Surrogate-model predictions

| Crystal | System | Method | Remark | Result |
|---|---|---|---|---|
| m-HfO2 | one Ta atom in place of a host Hf atom next to the Cu interstitial | ML-estimated HSE06 | shallow levels aren't counted | E(-1/-2) − E_VBM 5.43 eV |
| crystalline InGaZnO4, with Ga and Zn ordered in rows | nearest-neighbour pair of a single La atom replacing Ga and one Mg atom in place of a host In atom | ML-estimated HSE06 | shallow levels aren't counted | transition level above valence band (0/-1) 0.75 eV |
| β-Si3N4 | P on Si's site next to interstitial Mn | surrogate HSE06 | shallow levels aren't counted | transition level above valence band (-1/-2) 4.68 eV |
| 3C-SiC | Ti atom occupying a Si site beside Ga on the C site | ML-HSE06 | shallow levels aren't counted | location of ε(0/-1) above the valence band edge 1.4 eV |